# Surrogate-model predictions for real and hypothetical materials (not first-principles results)

| compound | space group | case | method | remark | result |
|---|---|---|---|---|---|
| monoclinic Ag2CdTe2(110) slab | P2_1/c, No. 14 | - | ML-r²SCAN+rVV10 | - | valence band maximum below the vacuum level 5.20 eV |
| cubic ScPdSb(110) with a rhombohedral TeO3(11-20) overlayer | - | - | ML-r²SCAN+rVV10 with HSE06 band edges | - | valence band step from ScPdSb to TeO3 -3.38 eV |
| cubic In2Co2CuN4(110) slab | P-43m, No. 215 | - | ML-r2SCAN meta-GGA | - | surface energy 1.07 J m-2 |
| LuMg2Ti2TcO9 | P21/m | - | ML-r²SCAN+U | - | heat of formation -3.04 eV/atom |
| cubic Tm2CdS4 | Fd-3m, No. 227 | - | ML-r2SCAN meta-GGA | - | heat of formation -1.97 eV/atom |
| tetragonal Ba2CaWO6(112)/cubic ScF3(110) interface | - | - | ML-r²SCAN+rVV10 | this method failed a lab check | separation work 1.82 J m-2 |
| CuSi23O48 | P1 | - | ML-HSE06 hybrid DFT | - | predicted band gap 2.11 eV |
| HfY3N2 | P-3m1 | (20-21) surface | ML-r2SCAN meta-GGA | - | F adsorption energy (r2SCAN) -3.63 eV |
| amorphous Si86Sr14 oxynitride with 35% N | - | - | ML-r2SCAN meta-GGA | a learned potential made the glass | formation energy per atom (ΔE_f) -2.25 eV/atom |
| Sr0.5Pb0.5TiO3–AgSbO3 heterointerface (substrate: SrZr0.5Ti0.5O3(001)) | - | - | an ML model of a dielectric-dependent hybrid+SOC | this method failed a lab check | conduction band step from Sr0.5Pb0.5TiO3 to AgSbO3 -1.91 eV |
| Ti2NiIr2 | C2/m | - | ML-r2SCAN meta-GGA | - | intraband plasma frequency 3.14 eV |
| monoclinic Sr6Zn2Te3S9 | Cc, No. 9 | - | ML-DFT (PBEsol) | - | heat of formation -1.41 eV/atom |
| cubic Pd(111)/monoclinic MnPS3(001) interface | - | - | ML-r²SCAN+rVV10 | this method failed a lab check | separation work 1.18 J m-2 |
| VSn2–InP(110) interface | - | - | ML-r2SCAN meta-GGA | - | interfacial energy γ 0.74 J m-2 |
| Pt3Sn(111) on top of Al-terminated LiAlO2(101) | - | - | ML-r²SCAN+rVV10 with HSE06 band edges | - | φ_Bn 3.66 eV |
| monoclinic Al6V4Ga3Ni2 | P2_1/c, No. 14 | - | ML-r2SCAN meta-GGA | - | predicted band gap 0.00 eV |
| cubic Sc4Ag3(110) slab | I-43d, No. 220 | - | ML-r2SCAN meta-GGA | - | H adsorption energy (r2SCAN) -1.16 eV |
| Cr(110) on top of Mg-terminated KMgF3(001) | - | - | ML-r²SCAN+rVV10 with HSE06 band edges | - | φ_Bn 3.87 eV |
| tungsten-nickel-boron-phosphorus metallic glass (41 at.% W, 35 at.% Ni, 13 at.% B and 11 at.% P) | - | - | ML-r2SCAN meta-GGA | a learned potential made the glass | mass per unit volume 13.54 g/cc |
| tetragonal MgGeSb2 | I-42d, No. 122 | V(Sb) | ML-r²SCAN with HSE06 band edges | further charges may be stable | ε(-/0) − E_v 0.25 eV |
| Sr3LaAlO6 | R-3c | at 300 K | ML-r2SCAN meta-GGA | - | isotopically pure lattice thermal conductivity 3.23 W/m·K |
| trigonal Bi2Zn2Sb4Te4Se2O5 | P-3m1, No. 164 | - | ML-r²SCAN+rVV10 | - | shear elastic modulus 23.7 GPa |
| amorphous Al68Ta18Si14 oxide | - | - | an ML model of a learned potential | - | density (d) 3.94 g/cc |
| bilayer NbMoS4 | - | - | ML-r²SCAN+rVV10 | this method failed a lab check | interfacial work of separation 0.379 J m-2 |